Mn2Co2Sn3Bi4O16 (Cm) (at 300 K) was studied in ML-r²SCAN+U, where its isotopically pure lattice thermal conductivity equals 1.66 W/(m K). Ba<sub>2</sub>HgSe<sub>4</sub>Zn (Fm-3) was studied in ML-r²SCAN+rVV10, where its mean lattice thermal conductivity with one isotope of each element at 300 K by the Boltzmann equation in r2SCAN equals 0.51 W/(m K). Within ML-r²SCAN+rVV10, NdGaTe2 (P21/m) is found to have a mean lattice thermal conductivity with one isotope of each element at 300 K by the Boltzmann equation in r2SCAN of 1.15 W/(m K). Within ML-r²SCAN+U, As<sub>3</sub>CaCo<sub>2</sub>NiO<sub>11</sub> (P-1) (at 300 K) is found to have an isotopically pure lattice thermal conductivity of 2.64 W/(m K). Within ML-r2SCAN, methane (CH<sub>4</sub>) (I-42m) is found to have a mean lattice thermal conductivity with one isotope of each element at 300 K by the Boltzmann equation in r2SCAN of 6.4 W/(m K). Within ML-r²SCAN+rVV10, GeSe<sub>6</sub>Y<sub>2</sub>Zr (Pnnm) (at 300 K) is found to have an isotopically pure lattice thermal conductivity of 1.13 W/(m K). potassium hexabromoselenate (K<sub>2</sub>SeBr<sub>6</sub>) (P4/mnc) (at 300 K) was studied in ML-r²SCAN+rVV10, where its isotopically pure lattice thermal conductivity equals 0.46 W/(m K). InSr<sub>2</sub>Te<sub>5</sub>Y (Cmc2<sub>1</sub>) (at 300 K) was studied in ML-r²SCAN+rVV10, where its isotopically pure lattice thermal conductivity equals 0.98 W/(m K). Li4RuO4 (I4/m) (at 300 K) was studied in ML-r2SCAN, where its isotopically pure lattice thermal conductivity equals 9.9 W/(m K). Bi<sub>4</sub>PbS<sub>7</sub> (C2/m) (temperature: 300) was studied in ML-r2SCAN, where its mean lattice thermal conductivity with one isotope of each element at 300 K by the Boltzmann equation in r2SCAN equals 1.01 W/(m K). TiTaO4 (Cmm2) (at 300 K) was studied in ML-r²SCAN+U, where its isotopically pure lattice thermal conductivity equals 10.8 W/(m K). germanium disulfide (GeS<sub>2</sub>) (Ibam) was studied in ML-r²SCAN+rVV10, where its mean lattice thermal conductivity with one isotope of each element at 300 K by the Boltzmann equation in r2SCAN equals 7.4 W/(m K).